Estimates from a network trained on simulations for real and hypothetical materials:

Calculations on the cubic MgO(100)/orthorhombic GeAsSe(001) heterojunction with ML-r²SCAN+rVV10 with HSE06 band edges yield a valence band lineup (MgO measured from GeAsSe) of -0.27 eV.
With ML-r²SCAN+rVV10 with HSE06 band edges, we obtain for the rhombohedral MgAl2Se4(0001)/hexagonal MoTe2(0001) heterojunction, lattice match 2 a valence band lineup (MgAl2Se4 measured from MoTe2) of -0.29 eV.